Machine-learning estimates, not calculations

Within ML-estimated HSE06, strontium on the silicon site beside a Si_C substitution in 4H-SiC is found to have a pair binding energy at total charge -1 of 0.53 eV. The O vacancy paired with Y at a site normally held by Si at nearest-neighbour distance in sinoite (Si2N2O) was studied in estimated HSE06, where its energy lowering upon pairing, Y_Si(-1) + v_O(+2) → Y_Si–v_O(+1) equals 3.99 eV. The N_O-Co_i complex in hexagonal La2O3 was studied in ML-predicted HSE06, where its energy gain upon N_O(-1) + Co_i(+1) → N_O–Co_i(0) equals 0.53 eV. Hf on the Al sublattice and the Cl_i defect on neighbouring sites in alpha-Al2O3 [R-3c] was studied in ML-predicted HSE06, where its defect-pair binding energy for Hf_Al(+1) + Cl_i(-1) → Hf_Al–Cl_i(0) equals 1.5 eV. Within ML-HSE06, the Si_O-Si_O complex in α-quartz SiO2 is found to have a binding energy when E_F lies at mid-gap of 4.37 eV. Within surrogate HSE06, a nearest-neighbor pair of a Si_N substitution and lanthanum in place of one silicon atom in beta-Si3N4 is found to have a binding energy (positive if they attract) (between neutral defects) of 3.64 eV. Within ML-predicted HSE06, the C_In-Li_In complex in zinc-blende InP is found to have a binding energy (positive if they attract) (C_In(+1) + Li_In(-2) → C_In–Li_In(-1)) of 0.83 eV. A Te_As substitution paired with an extra, interstitial Mn atom in zinc-blende GaAs was studied in ML-estimated HSE06, where its fixed-charge binding energy for Te_As(+1) + Mn_i(0) → Te_As–Mn_i(+1) equals 0.07 eV.